Estimated by a model fitted to DFT

* alpha-quartz GeO2 (space group P3121), Br–Ba complex (Br_O–Ba_Ge): ML-estimated HSE06 (remark: shallow levels aren't counted) (2+/1+) level relative to the valence band maximum 0.55 eV
* rocksalt MgO, H–Sc complex (H_i–Sc_Mg): ML-HSE06 (remark: shallow levels aren't counted) (2+/0) level relative to the valence band maximum 4.06 eV